Machine-learning estimates, not calculations

Fm-3m TaC(100) on P4/mcc TaTe4(100) | estimated r2SCAN+rVV10 | interfacial work of separation: 0.8 J m-2
Fd-3m MgAl2O4(100) on I4/mmm XeF2(101) | estimated r2SCAN+rVV10 | interfacial work of separation: 1.7 J m-2
Fdd2 Y3Ge5(011) on R-3m Ba3As2O8(01-15) | estimated r2SCAN+rVV10 (remark: this method failed a lab check: work of separation) | interfacial work of separation: 1.1 J m-2
R-3m Sb(0001) on P63mc CdS(11-20) | estimated r2SCAN+rVV10 (remark: this method failed a lab check: work of separation) | interfacial work of separation: 0.3 J m-2
tetragonal NbRu (101)/hexagonal PtSn (10-11) | estimated r2SCAN+rVV10 | interfacial work of separation: 3.3 J m-2
rhombohedral NaInS2 (10-14)/cubic Li2S (110) | estimated r2SCAN+rVV10 | interfacial work of separation: 0.8 J m-2
Pnma ZrGe(001) on C2221 Y3TaO7(010) | estimated r2SCAN+rVV10 (remark: this method failed a lab check: work of separation) | interfacial work of separation: 1.4 J m-2
rhombohedral AgScO2 (01-12)/cubic MgO (100) | estimated r2SCAN+rVV10 | interfacial work of separation: 0.9 J m-2
Pt(001) on Mo-ended SrMoO3(001) (cubic perovskite structure) | estimated r2SCAN+rVV10 (remark: this method has passed no lab check, and failed one on pairs that react) | interfacial work of separation: 2.6 J m-2
hexagonal Pr (0001)/orthorhombic Ca3SiO (100) | estimated r2SCAN+rVV10 (remark: this method failed a lab check: work of separation) | interfacial work of separation: 1.1 J m-2
P63/mmc Ti(10-11) on Fm-3m LiF(100) | estimated r2SCAN+rVV10 (remark: this method failed a lab check: work of separation) | interfacial work of separation: 0.7 J m-2
Pt (111) coating on MoSi-ended A15-type Mo3Si (001) | estimated r2SCAN+rVV10 (remark: this method has passed no lab check, and failed one on pairs that react) | interfacial work of separation: 4.9 J m-2
tetragonal BaNb4O6 (001)/cubic Pt (111) | estimated r2SCAN+rVV10 | interfacial work of separation: 2.5 J m-2
hexagonal AgCoO2 (0001)/rhombohedral ZnSnF6 (01-12) | estimated r2SCAN+rVV10 | interfacial work of separation: 0.6 J m-2
P4/mmm MnGa(001) on P4/nmm SrHCl(001) | estimated r2SCAN+rVV10 (remark: this method failed a lab check: work of separation) | interfacial work of separation: 0.4 J m-2
trigonal Ta2C (0001)/cubic HfB12 (111) | estimated r2SCAN+rVV10 | interfacial work of separation: 8.1 J m-2
cubic TlCl (110)/rhombohedral Cr2O3 (01-12) | estimated r2SCAN+rVV10 | interfacial work of separation: 0.6 J m-2
hexagonal LaGa2 (10-12)/tetragonal NbIr (101) | estimated r2SCAN+rVV10 | interfacial work of separation: 2.7 J m-2
hexagonal WC (10-10)/cubic TiW (100) [bcc (100)] | estimated r2SCAN+rVV10 | interfacial work of separation: 5.3 J m-2
cubic Pd (110)/cubic YNiSb (110) | estimated r2SCAN+rVV10 (remark: this method failed a lab check: work of separation) | interfacial work of separation: 3.2 J m-2
cubic LaSe (100)/cubic TaC (100) | estimated r2SCAN+rVV10 | interfacial work of separation: 1.4 J m-2
tetragonal Ba2Nb5O9 (001)/hexagonal NiSb (10-11) | estimated r2SCAN+rVV10 | interfacial work of separation: 1.4 J m-2
Li(110) on CoSi2(110) (fluorite structure) | estimated r2SCAN+rVV10 (remark: this method has passed no lab check, and failed one on pairs that react) | interfacial work of separation: 2.3 J m-2
tetragonal ZrAl3 (101)/tetragonal WSi2 (001) | estimated r2SCAN+rVV10 | interfacial work of separation: 3.2 J m-2